Fm-3m TiN(100) on R3m MoS2(0001) was studied in ML-r2SCAN+rVV10 (remark: this method failed a lab check), where its ideal work of separation (W_sep) equals 0.81 J/m^2. Within ML-r2SCAN+rVV10, a film of Cmcm Nb2B3(010) on Fd-3m Mg2GeO4(111) (remark: this method failed a lab check) is found to have an ideal work of separation (W_sep) of 3.43 J/m^2. a film of P-3m1 Ge2As2Te5(0001) on P-3m1 HfS2(0001) was studied in ML-r2SCAN+rVV10 (remark: this method failed a lab check), where its ideal work of separation (W_sep) equals 0.29 J/m^2. Within ML-r2SCAN+rVV10, Pbcn Rh2S3(001) on F-43m GaP(110) (remark: this method failed a lab check) is found to have an ideal work of separation (W_sep) of 1.25 J/m^2. Within ML-r2SCAN+rVV10, a film of Fm-3m NdS(100) on F-43m InAs(110) (remark: this method failed a lab check) is found to have an ideal work of separation (W_sep) of 1.07 J/m^2. a film of P63/mmc Re(0001) on Im-3m Ta(111) was studied in ML-r2SCAN+rVV10 (remark: this method failed a lab check), where its ideal work of separation (W_sep) equals 4.78 J/m^2. a film of I-42d ZnGeP2(110) on P42/mnm TiO2(110) was studied in ML-r2SCAN+rVV10 (remark: this method failed a lab check), where its ideal work of separation (W_sep) equals 0.62 J/m^2. Within ML-r2SCAN+rVV10, a film of Pm-3m KZnF3(110) on 6H SiC(0001)B (remark: this method failed a lab check) is found to have an ideal work of separation (W_sep) of 1.81 J/m^2. a film of I-43d Sc4C3(110) on Cmcm YGe(010), lattice match 3 was studied in ML-r2SCAN+rVV10 (remark: this method failed a lab check), where its ideal work of separation (W_sep) equals 2.30 J/m^2. a film of P4/nmm PrOCl(001) on R-3m B(10-11) was studied in ML-r2SCAN+rVV10 (remark: this method failed a lab check), where its ideal work of separation (W_sep) equals 0.80 J/m^2. a film of Fm-3m TaC(100) on Fm-3m Ca(111) was studied in ML-r2SCAN+rVV10 (remark: this method failed a lab check), where its ideal work of separation (W_sep) equals 1.77 J/m^2. Within ML-r2SCAN+rVV10, a film of P2/c InNbO4(110) on 4H SiC(10-10) (remark: this method failed a lab check) is found to have an ideal work of separation (W_sep) of 2.43 J/m^2. P42/mnm MgF2(101) on Fm-3m K2O(110) was studied in ML-r2SCAN+rVV10 (remark: this method failed a lab check), where its ideal work of separation (W_sep) equals 0.92 J/m^2. P3121 GeO2(10-10) on R-3m KTbS2(0001), fit 2 was studied in ML-r2SCAN+rVV10 (remark: this method failed a lab check), where its ideal work of separation (W_sep) equals 0.52 J/m^2. Pm-3m PrMg(100) on Fm-3m NiO(100) was studied in ML-r2SCAN+rVV10 (remark: this method failed a lab check), where its ideal work of separation (W_sep) equals 2.40 J/m^2. Within ML-r2SCAN+rVV10, a film of P6/mmm BaAg5(10-10) on Pm-3m LaPb3(111) (remark: this method failed a lab check) is found to have an ideal work of separation (W_sep) of 1.39 J/m^2.